Q: What does ML-DFT-r2SCAN give for Sr2Ac3 [Immm]?
A: The volume is 47 Å³ per atom.